Approximate values: calculated results with some random noise added.

The approximate r2SCAN+rVV10 with HSE06 band edges number for the hole Schottky barrier of a cubic TmMg (100)/tetragonal Nd2O2Te (102) Schottky contact (remark: this method failed a lab check: a barrier's change between two metals on one substrate; 4f levels left out) is about 2.21 eV.
The approximate r2SCAN with HSE06 band edges hole Schottky barrier for Os3Mg on amorphous Al2O3 (remark: a learned potential made the glass; doubtful) is about 4.72 eV.
What does approximate r2SCAN with hybrid band edges give for the hole injection barrier of amorphous Nd0.5Zr0.5O1.5N0.17 on GaN (remark: a learned potential made the glass; 4f levels left out)? about 0.10 eV.
The approximate r2SCAN+rVV10 with HSE06 band edges prediction for the hole Schottky barrier of a cubic LaMg (110)/hexagonal YCuO2 (11-20) Schottky contact (remark: this method failed a lab check: a barrier's change between two metals on one substrate) is 2.17 eV.
System: the ScSi/ZnSe (001) contact (remark: this method failed a lab check: a barrier's change between two contacts on one III–V crystal; this method failed a lab check: a barrier's change between two nitrides or other such compounds on Si or Ge); functional: approximate r2SCAN with HSE06 band edges; hole Schottky barrier: 1.60 eV.
Using approximate r2SCAN+rVV10 with HSE06 band edges, we find that the hole Schottky barrier for the HfTe2/ML ZrS2 junction (remark: this method failed a lab check: a barrier's change between two contacts, against spectra) is about 1.1 eV.
Based on approximate r2SCAN with HSE06 band edges, the hole Schottky barrier for the PtGa2/diamond (110) contact (remark: this method failed its lab check) is estimated at 0.48 eV.
Q: What is the approximate r2SCAN+rVV10 with HSE06 band edges hole Schottky barrier for a C49 ZrSi2 (001)/SiC (110) (F-43m) Schottky contact (remark: this method failed a lab check: a barrier's change between two metals on one substrate)? A: 1.70 eV.
Applied to the HfMo2/4H-SiC (0001) contact (remark: this method failed its lab check), approximate r2SCAN with HSE06 band edges gives the hole Schottky barrier as about 1.83 eV.
What does approximate r2SCAN with HSE06 band edges give for the hole Schottky barrier of Ag on 6H-SiC(000-1) (remark: this method failed its lab check)? 2.17 eV.
